Estimates, from a fitted model

Columns: ML-estimated static dielectric constant; ML-estimated enthalpy of formation [eV/atom]
O16 P4 Si3 is 5.3 -2.7
Te0.9S0.1 is 36.7 -0.01
Hg2 Na2 O4 Sr1 is 9.1 -1.5
NiAg2BrF9 is 5.4 -1.4
ErMnO4 is 13.8 -2.6
Ba4 O10 Ti3 is 51 -3.4
Eu3 Ge3 In2 O21 Ta3 is 18.3 -2.8
Ba3 Ca1 O12 Re4 is 26.4 -2.4
Br1 In2 O4 Y1 (P4/mmm, no. 123) is 13.1 -2.4
lanthanum chromate(V) (LaCrO4) (I4_1/amd, no. 141) is 14.4 -2.8
Al7 F10 is 8.8 -2.9
Br4 Cl1 H1 Ti1 is 7.4 -1.1
Cu0.54Ni2.46O4 is 11.1 -1.1
Ca4LaB3Pt2S12 is 12.3 -1.4
Al1 Li1 Mo1 O8 W1 is 9.3 -2.4
Na1 O4 Sr1 V1 is 10.0 -2.8